Estimates for ideal, clean interfaces

Pm-3m ScPd3(111) on P63/mmc Ti(0001) by estimated r²SCAN+rVV10 => interface separation energy 4.48 J/m²
Ca(111) on Sr2TiO4(001) (K2NiF4 structure) by estimated r²SCAN+rVV10 (remark: this method failed a lab check: a work of adhesion's change between two substrates) => work of interfacial separation per unit area 0.87 J/m²
Pb(111) on Ti-ended Ti5Si3(0001) (Mn5Si3 structure) by estimated r²SCAN+rVV10 (remark: this method has passed no lab check, and failed one on pairs that react) => work of interfacial separation per unit area 1.94 J/m²
monazite-structured LaPO4(001) with a Co(0001) overlayer by estimated r²SCAN+rVV10 (remark: this method failed a lab check: a work of adhesion's change between two substrates) => work of interfacial separation per unit area 0.83 J/m²
I4/mmm NbPd3(001) on P6/mmm TaB2(0001) by estimated r²SCAN+rVV10 => interface separation energy 5.44 J/m²
K2Se(110) (Fm-3m) grown on NaScO2(10-14) (R-3m) by estimated r²SCAN+rVV10 => interface separation energy 0.39 J/m²
LiPd(0001) (P-6m2) grown on SnSb2Te4(0001) (R-3m) by estimated r²SCAN+rVV10 (remark: this method failed a lab check: work of separation) => interface separation energy 1.47 J/m²
CuBS2(101) (I-42d) grown on Y2O3(110) (Ia-3) by estimated r²SCAN+rVV10 => interface separation energy 1.38 J/m²
P63/mmc Co(10-11) on P6/mmm MgB2(10-11) by estimated r²SCAN+rVV10 => interface separation energy 3.51 J/m²
Ni2In3(0001) (P-3m1) grown on AlSb(111)A (F-43m) by estimated r²SCAN+rVV10 (remark: this method failed a lab check: work of separation) => interface separation energy 1.44 J/m²
TiB2(10-12) (P6/mmm) grown on MnBi(10-10) (P63/mmc) by estimated r²SCAN+rVV10 => interface separation energy 2.21 J/m²
F-43m ZnS(111)A on Fm-3m CdF2(111) by estimated r²SCAN+rVV10 => interface separation energy 1.03 J/m²
TaMoN(001) (P4/nmm) grown on TiSi(210) (Pnma) by estimated r²SCAN+rVV10 => interface separation energy 1.68 J/m²
Mo(110) (Im-3m) grown on Ca4As2O(101) (I4/mmm) by estimated r²SCAN+rVV10 (remark: this method failed a lab check: work of separation) => interface separation energy 1.94 J/m²
ScPdSb(100) (F-43m) grown on HfPdSn(100) (F-43m) by estimated r²SCAN+rVV10 => interface separation energy 2.74 J/m²
Pm-3n Nb3Au(100) on Fm-3m Co(100) by estimated r²SCAN+rVV10 => interface separation energy 4 J/m²
N-terminated TaN(0001) (tungsten carbide type) with a CoAl(110) overlayer by estimated r²SCAN+rVV10 (remark: this method has passed no lab check, and failed one on pairs that react) => work of interfacial separation per unit area 4.15 J/m²
Nb3Te(110) (Pm-3n) grown on LiZn(110) (Fd-3m) by estimated r²SCAN+rVV10 => interface separation energy 2.96 J/m²
BaNiF6(10-10) (R-3m) grown on BN(100) (F-43m) by estimated r²SCAN+rVV10 => interface separation energy 2.56 J/m²
Cu3Ge(100) (Pmmn) grown on CrO2(100) (P42/mnm) by estimated r²SCAN+rVV10 => interface separation energy 1.26 J/m²
TiO(20-1) (C2/m) grown on GaGeTe(0001) (R-3m) by estimated r²SCAN+rVV10 (remark: this method failed a lab check: work of separation) => interface separation energy 0.79 J/m²
MgAu(110) (Pm-3m) grown on Pt(111) (Fm-3m) by estimated r²SCAN+rVV10 => interface separation energy 3.24 J/m²
ScF3(110) (Pm-3m) grown on Ba2ZnAs2(010) (Ibam) by estimated r²SCAN+rVV10 => interface separation energy 0.49 J/m²
Pd3Sn(111) (Pm-3m) grown on ZnS(110) (F-43m) by estimated r²SCAN+rVV10 (remark: this method failed a lab check: work of separation) => interface separation energy 0.86 J/m²
4H SiC(11-20) grown on Sr2Sn(100) (Pnma) by estimated r²SCAN+rVV10 => interface separation energy 1.41 J/m²
matlockite-structured BiOCl(001) with a RuAl(110) overlayer by estimated r²SCAN+rVV10 (remark: this method failed a lab check: a work of adhesion's change between two substrates) => work of interfacial separation per unit area 0.51 J/m²
BaZnF4(010) (Cmc21) grown on BaWO4(001) (I41/a) by estimated r²SCAN+rVV10 => interface separation energy 0.56 J/m²
W(110) (Im-3m) grown on BiAlO3(11-20) (R3c) by estimated r²SCAN+rVV10 (remark: this method failed a lab check: work of separation) => interface separation energy 3.34 J/m²
Au(110) (Fm-3m) grown on NiB(111) (Cmcm) by estimated r²SCAN+rVV10 => interface separation energy 2.52 J/m²
Amm2 BaTiO3(100) on Fm-3m Li2S(111) by estimated r²SCAN+rVV10 => interface separation energy 0.9 J/m²
FeSi(100) (P213) grown on CaTe(100) (Fm-3m) by estimated r²SCAN+rVV10 => interface separation energy 1.51 J/m²
Zn2V2O7(110) (C2/m) grown on BaSe3(100) (P-421m) by estimated r²SCAN+rVV10 => interface separation energy 0.63 J/m²